* amorphous As85Ta15 oxynitride with 22% N: an ML model of a learned potential density ρ 4.6 g/cm3
* (001)-oriented YHfCu2 surface (No. 123): ML-r2SCAN vacuum work function 3.1 eV
* CaNb2Zn5CoRu7 (No. 189): ML-r2SCAN unscreened plasma frequency 3.0 eV
* LaThSc2Ge2 (No. 123), La_Ge + Ge_La antisite pair, charge: 0: ML-r2SCAN formation energy of a close antisite pair 3.2 eV
* (201)-oriented Zr14Ti7Nb6Fe3 surface (No. 12): ML-r2SCAN+rVV10 vacuum work function 3.6 eV
* ZrNiSi (No. 62): ML-r2SCAN+rVV10 predicted band gap 0.0 eV
* GaTe glass (atomic ratio Ga:Te = 23:77): an ML model of a learned potential density ρ 5.4 g/cm3
* V2SeS2 (Pnnm): ML-r2SCAN+rVV10 E_form -1.1 eV atom⁻¹
* Ga5Ge2Ru3 (No. 58): ML-r2SCAN unscreened plasma frequency 2.4 eV
* Ni2ScTaO6 (No. 146): ML-r2SCAN+U predicted band gap 3.7 eV
* SrSn0.5Zr0.5O3–Ag0.5K0.5TaO3 heterointerface (substrate: SrSnO3(001)): an ML model of a dielectric-dependent hybrid + spin-orbit coupling (remark: this method failed a lab check) VBM of SrZr0.5Sn0.5O3 relative to K0.5Ag0.5TaO3 -0.8 eV
* scheelite-type HfGeO4(112) with a NiAl(110) overlayer: ML-r2SCAN+rVV10 (remark: this method failed a lab check) interface separation energy 1.8 J m⁻²
* Sc2YCeAs4 (No. 191): ML-r2SCAN+rVV10 bulk modulus B 85 GPa
* PbGaPoTe (R3m): ML-r2SCAN+rVV10 bulk modulus B 33 GPa
* CrThS3 (No. 62): ML-HSE06 predicted band gap 1.8 eV
* rhombohedral perovskite-type LaAlO3(10−10) with a Tl(0001) overlayer: ML-r2SCAN+rVV10 (remark: this method failed a lab check) interface separation energy 0.5 J m⁻²